Surrogate-model predictions

{"formula": "zinc-blende GaP", "sg": "F-43m", "case": "Te on P's site next to interstitial C", "xc": "surrogate hybrid DFT (HSE06)", "remark": "shallow levels aren't counted", "trap level E_t − E_v (+/0) [eV]": 1.03}
{"formula": "o-HfO2", "sg": "Pca2_1", "case": "(Ni_i–Sn_Hf) defect complex", "xc": "estimated hybrid DFT (HSE06)", "pairing energy for Sn_Hf[0] + Ni_i[4+] → (Sn_Hf-Ni_i)[4+] (positive means attraction) [eV]": 0.3}
{"formula": "monoclinic ZrO2", "sg": "P21/c", "case": "Fe on Zr's site next to interstitial C", "xc": "ML-hybrid DFT (HSE06)", "pairing energy for neutral pair from neutral constituents (positive means attraction) [eV]": 3.46}
{"formula": "4H-SiC", "sg": "P63mc", "case": "Pd on Si's site next to Sc on Si's site", "xc": "surrogate hybrid DFT (HSE06)", "pairing energy for Pd_Si[0] + Sc_Si[-] → (Pd_Si-Sc_Si)[-] (positive means attraction) [eV]": 0.13}
{"formula": "wurtzite AlN", "case": "(Sc_Al–As_N) defect complex", "xc": "estimated hybrid DFT (HSE06)", "pairing energy for As_N[+] + Sc_Al[0] → (As_N-Sc_Al)[+] (positive means attraction) [eV]": 0.17}
{"formula": "wurtzite GaN", "sg": "P63mc", "case": "Be on Ga's site next to Re on Ga's site", "xc": "surrogate hybrid DFT (HSE06)", "pairing energy for Be_Ga[-] + Re_Ga[+] → (Be_Ga-Re_Ga)[0] (positive means attraction) [eV]": 0.62}
{"formula": "C", "sg": "Fd-3m", "case": "(S_C–La_C) defect complex", "xc": "ML-estimated hybrid DFT (HSE06)", "remark": "shallow levels aren't counted", "trap level E_t − E_v (3+/2+) [eV]": 0.17}
{"formula": "zinc-blende SiGe", "sg": "F-43m", "case": "Sc on Ge's site next to interstitial Co, an ordered alloy", "xc": "ML-hybrid DFT (HSE06)", "pairing energy for Sc_Ge[-] + Co_i[+] → (Sc_Ge-Co_i)[0] (positive means attraction) [eV]": 0.69}
{"formula": "diamond-cubic Ge", "case": "(N_i–Cr_i) defect complex", "xc": "ML-predicted hybrid DFT (HSE06)", "remark": "shallow levels aren't counted", "trap level E_t − E_v (+/0) [eV]": 0.58}
{"formula": "c-Si", "case": "(O_i–Ag_Si) defect complex", "xc": "ML-estimated hybrid DFT (HSE06)", "pairing energy for Ag_Si[+] + O_i[0] → (Ag_Si-O_i)[+] (positive means attraction) [eV]": 0.64}
{"formula": "2H-WSe2", "case": "(Li_W–F_Se) defect complex", "xc": "estimated hybrid DFT (HSE06)", "pairing energy for F_Se[0] + Li_W[2-] → (F_Se-Li_W)[2-] (positive means attraction) [eV]": 2.45}
{"formula": "β-Ga2O3", "sg": "C2/m", "case": "(Y_Ga–F_O) defect complex", "xc": "ML-predicted hybrid DFT (HSE06)", "pairing energy for neutral pair from neutral constituents (positive means attraction) [eV]": 0.16}
{"formula": "alpha-quartz GeO2", "sg": "P3_121", "case": "(Na_i–Ag_Ge) defect complex", "xc": "ML-predicted hybrid DFT (HSE06)", "remark": "shallow levels aren't counted", "trap level E_t − E_v (-/2-) [eV]": 2.75}
{"formula": "MoS2", "sg": "P63/mmc", "case": "Te migration by the interstitial mechanism, bulk 2H, charge +2", "xc": "surrogate DFT (r2SCAN)", "migration barrier [eV]": 1.13}
{"formula": "ordered crystalline InGaZnO4", "sg": "P2/m", "case": "interstitial Ar diffusion, net charge 0", "xc": "ML-predicted hybrid DFT (HSE06)", "migration barrier [eV]": 0.85}
{"formula": "bixbyite In2O3", "sg": "Ia-3", "case": "F on O's site next to Fe on In's site", "xc": "ML-estimated hybrid DFT (HSE06)", "pairing energy for neutral pair from neutral constituents (positive means attraction) [eV]": 0.79}
{"formula": "theta-Al2O3", "sg": "C2/m", "case": "(Si_Al–Mn_Al) defect complex", "xc": "ML-estimated hybrid DFT (HSE06)", "pairing energy for Mn_Al[+] + Si_Al[+] → (Mn_Al-Si_Al)[2+] (positive means attraction) [eV]": -0.43}
{"formula": "α-quartz SiO2", "sg": "P3_221", "case": "(N_i–P_O) defect complex", "xc": "ML-estimated hybrid DFT (HSE06)", "pairing energy for P_O[-] + N_i[-] → (P_O-N_i)[2-] (positive means attraction) [eV]": -0.4}
{"formula": "zincite (ZnO)", "case": "(Sn_Zn–Fe_Zn) defect complex", "xc": "ML-estimated hybrid DFT (HSE06)", "pairing energy for Fe_Zn[+] + Sn_Zn[2+] → (Fe_Zn-Sn_Zn)[3+] (positive means attraction) [eV]": -0.77}
{"formula": "zinc-blende GaAs", "sg": "F-43m", "case": "vanadium interstitial adjacent to a F-on-As substitution", "xc": "estimated hybrid DFT (HSE06)", "pairing energy for neutral pair from neutral constituents (positive means attraction) [eV]": 1.5}
{"formula": "cassiterite (SnO2)", "case": "(Mg_Sn–Cl_O) defect complex", "xc": "surrogate hybrid DFT (HSE06)", "remark": "shallow levels aren't counted", "trap level E_t − E_v (+/0) [eV]": 0.7}
{"formula": "CuAu-I ordered InGaAs2", "sg": "P-4m2", "case": "(Na_i–Ba_Ga) defect complex, an ordered alloy", "xc": "surrogate hybrid DFT (HSE06)", "pairing energy for Ba_Ga[-] + Na_i[+] → (Ba_Ga-Na_i)[0] (positive means attraction) [eV]": 0.48}
{"formula": "hexagonal La2O3", "sg": "P-3m1", "case": "vanadium interstitial adjacent to a N-on-O substitution", "xc": "estimated hybrid DFT (HSE06)", "pairing energy for N_O[-] + vanadium_i[2+] → (N_O-vanadium_i)[+] (positive means attraction) [eV]": 0.99}
{"formula": "ZB InP", "case": "(Y_In–Si_In) defect complex", "xc": "ML-estimated hybrid DFT (HSE06)", "pairing energy for Si_In[+] + Y_In[0] → (Si_In-Y_In)[+] (positive means attraction) [eV]": 0.07}